Surrogate-model predictions

monoclinic InGaZnO4 (P2/m, #10), interstitial Bi (Bi(i)) diffusion, ordered crystalline, q=+1 by estimated HSE06 → migration barrier 0.91 eV
cubic Pt (Fm-3m, #225), diffusion of Pt-site vanadium via Pt vacancies, fcc by surrogate r2SCAN → migration barrier 1.26 eV